Machine-learning estimates for possibly hypothetical materials.

When Mg2BeO3 (Pm, no. 6) (temperature: 300 K) is calculated with ML-r²SCAN, the isotopically pure lattice thermal conductivity is 26.0 W/(m K). We ran ML-r²SCAN on Sr2CeMg6Ir3Pt4O24 (C2, no. 5) and found that its mean lattice thermal conductivity with one isotope of each element at 300 K by the Boltzmann equation in r2SCAN is 5.2 W/(m K). When LiLuAl16Ge3C16 (P4/mbm, no. 127) is calculated with ML-r²SCAN+rVV10, the mean lattice thermal conductivity with one isotope of each element at 300 K by the Boltzmann equation in r2SCAN is 11.1 W/(m K). When Ba3Ti2O7 (Cmc21, no. 36) (temperature: 300 K) is calculated with ML-r²SCAN, the isotopically pure lattice thermal conductivity is 2.95 W/(m K). When CsAsO3 (R-3, no. 148) is calculated with ML-r²SCAN+rVV10, the mean lattice thermal conductivity with one isotope of each element at 300 K by the Boltzmann equation in r2SCAN is 4.3 W/(m K). When CsLaSe2 (R-3m, no. 166) (temperature: 300 K) is calculated with ML-r²SCAN+rVV10, the isotopically pure lattice thermal conductivity is 2.60 W/(m K). When SrCaLaBiO6 (Pc, no. 7) is calculated with ML-r²SCAN, the mean lattice thermal conductivity with one isotope of each element at 300 K by the Boltzmann equation in r2SCAN is 2.37 W/(m K). We ran ML-r²SCAN on Y2TmN3 (P-3m1, no. 164) (temperature: 300 K) and found that its isotopically pure lattice thermal conductivity is 13.7 W/(m K). When BiAlO3 (R-3c) is calculated with ML-r²SCAN, the mean lattice thermal conductivity with one isotope of each element at 300 K by the Boltzmann equation in r2SCAN is 4.8 W/(m K). We ran ML-r²SCAN+rVV10 on ordered Hg0.5Cd0.5Se0.5S0.5 (Cc, no. 9) (temperature: 300) and found that its mean lattice thermal conductivity with one isotope of each element at 300 K by the Boltzmann equation in r2SCAN is 0.58 W/(m K). We ran ML-r²SCAN on Ti2IrO5 (C2/m) (at 300 K) and found that its isotopically pure lattice thermal conductivity is 8.3 W/(m K). When PdSiS3 (Cmmm, no. 65) (temperature: 300 K) is calculated with ML-r²SCAN, the isotopically pure lattice thermal conductivity is 20.9 W/(m K).